| Compound | Symmetry | Method | Integrated intensity of the strongest infrared absorption band [km/mol] |
|---|---|---|---|
| K2Pd(SO4)2 | P-1 | ML-r2SCAN meta-GGA | 2475 |
| SrLaCo3F14 | P-1 | ML-r2SCAN meta-GGA | 889 |